Estimates only: a machine-learned model predicted what each named method would give, and no value below is a calculation or measurement. Some random noise has been added.

Here the relaxed separation work (lower of the values for leaving the impurity on the film or on the substrate) for an overlayer of Ag(001) on scheelite-type HfGeO$_{4}$(001) with carbon at a coverage of 1.23 ML at the buried interface (remark: this method failed a lab check: a work of adhesion's change between two substrates) is given by ML-predicted r2SCAN+rVV10 as about 0.5 J/m^2.
Using ML-predicted r2SCAN meta-GGA, we find that the work of adhesion (energy per area to part the interface into relaxed surfaces, leaving the impurity where the energy is lower) for a film of Tl(0001) on rock salt-type TiC(001) with nitrogen at a dose of 5.4e14 cm^-2 at the interface (remark: not checked against measurements) is 0.84 J/m^2.
The ML-predicted r2SCAN meta-GGA relaxed separation energy per unit area for a film of Cu(001) on rock salt-type VN(110) with 2.1e14 atoms/cm² of chlorine at the interface (remark: not checked against measurements) is 1.2 J/m^2.
The ML-predicted r2SCAN meta-GGA prediction for the relaxed separation work (lower of the values for leaving the impurity on the film or on the substrate) of the Pt(001)/orthorhombic perovskite-type SrHfO$_{3}$(001) junction incorporating chlorine at a coverage of 1 ML (remark: not checked against measurements) is about 1.17 J/m^2.
Based on ML-predicted r2SCAN+rVV10, the work of separation (relaxed separated slabs minus the joined interface, per unit area, with the impurity on its preferred side) for Ti(0001) on rhombohedral trifluoride-type AlF$_{3}$(10-10) with 6.7 atoms of hydrogen per square nanometre where the two meet (remark: this method failed a lab check: a work of adhesion's change between two substrates) is estimated at 1.3 J/m^2.
The ML-predicted r2SCAN+rVV10 prediction for the separation energy per unit area (after relaxation, impurity kept on the side that minimizes the energy) of an interface holding fluorine at an areal density of 13.0 nm^-2 between Fe(110) and ZrO$_{2}$(001) (baddeleyite type) (remark: this method failed a lab check: a work of adhesion's change between two substrates) is 1.44 J/m^2.
For a system consisting of rutile-type IrO$_{2}$(110) covered first with 8.3 atoms of sulfur per square nanometre and then with RuAl(110) (remark: this method has passed no lab check, and failed one on pairs that react), the ML-predicted r2SCAN+rVV10 relaxed adhesion energy (work per area to split the interface, minimized over which surface keeps the impurity) is about 0.83 J/m^2.
Method: ML-predicted r2SCAN+rVV10; property: relaxed adhesion energy (work per area to split the interface, minimized over which surface keeps the impurity); structure: CuAu(101) bonded to molybdenum disilicide-type WSi$_{2}$(101) with aluminum at 3.7 atoms per nm² in between (remark: this method has passed no lab check, and failed one on pairs that react); value: 3.0 J/m^2.
For the Ag(111)/Mo-terminated CuAl2-type Mo$_{2}$B(001) junction incorporating 6.5 atoms of magnesium per square nanometre (remark: not checked against measurements), we find the ML-predicted r2SCAN meta-GGA relaxed film-substrate work of separation to be about 2.0 J/m^2.
